Calculated results with some random noise added

approximate HSE06 run on cubic BAs (space group No. 216), defect pair of C replacing As and Si replacing As finished: association energy for C(As)^- + Si(As)^- ⇌ (C(As)-Si(As))^2- (energy released on pairing) = -0.48 eV
approximate HSE06 run on tungstenite (WS2) (space group No. 194), defect pair of Cl replacing S and Nb replacing W finished: association energy for Cl(S)^+ + Nb(W)^- ⇌ (Cl(S)-Nb(W))^0 (energy released on pairing) = 0.85 eV
approximate HSE06 run on quartz (SiO2) (space group No. 154), defect pair of B replacing Si and N replacing O (remark: B_Si–N_O(+3) may not be converged; the host may rearrange around B_Si–N_O(+3)) finished: association energy for B(Si)^+ + N(O)^+ + h⁺ ⇌ (B(Si)-N(O))^3+ (energy released on pairing) = 3.18 eV
approximate HSE06 run on InGaZnO4 (space group No. 10), defect pair of N replacing O and a missing Zn atom, ordered alloy structure (remark: the host may rearrange around N_O–v_Zn(+1); N_O–v_Zn can rearrange into a lower defect; the host may rearrange around v_Zn(+1); a lower state of v_Zn(+1) may be missing) finished: association energy for N(O)^0 + v(Zn)^+ ⇌ (N(O)-v(Zn))^+ (energy released on pairing) = 2.74 eV